crystal, space group, case, functional, remark, result
CrPtSi, Pnma, -, ML-DFT-r2SCAN, -, Drude plasma energy ħΩ_p 1.82 eV
β-Ga2O3/β-Al1.5Ga0.5O3 on β-Al0.5In0.25Ga1.25O3(−201), -, -, an ML model of a dielectric-dependent hybrid + spin-orbit coupling, this method failed a lab check, valence band offset of the first layer with respect to the second layer 0.36 eV
AlNO2Zn2, P3m1, temperature: 300, ML-DFT-r2SCAN, -, "average LTC at 300 K excluding isotope scattering, from r2SCAN Boltzmann transport calculations 46 W/m·K"
hexagonal Pm (0001) on top of tetragonal InGaSb2 (112) [zincblende (110)], -, -, ML-r²SCAN+rVV10 with HSE06 band edges, this method failed a lab check; 4f levels left out, φBn -0.04 eV
CoScTi6, I4/mmm, -, ML-DFT-r2SCAN, -, predicted VBM–CBM gap 0.00 eV
CaGe4Mg3O12, P-31m, -, ML-DFT-r2SCAN, -, εs 9.7
V5Sb4, I4/m, -, ML-PBEsol + spin-orbit coupling, -, bulk resistivity at room temperature 91 μΩ·cm
CrN2V, P6_3/mmc, -, ML-DFT-PBEsol, -, predicted VBM–CBM gap 0.00 eV
Al2AsCuSe2, I-4m2, -, ML-DFT-r2SCAN, -, electronic dielectric permittivity εel (r2SCAN meta-GGA) 7.39
BiC12Ti13, P3m1, -, ML-DFT-r2SCAN, -, bulk resistivity at room temperature 29.9 μΩ·cm
CsHfNaSe3, Cmcm, -, ML-HSEsol, without LO-TO splitting, highest Γ-point phonon frequency 265 1/cm
Ca4O9Ta2, P2_1/c, -, ML-DFT-r2SCAN, -, electronic dielectric permittivity εel (r2SCAN meta-GGA) 4.00